{"formula": "MnTl2SiS4", "sg": "Fddd, #70", "xc": "ML-r²SCAN+rVV10", "estimated band gap [eV]": 1.90}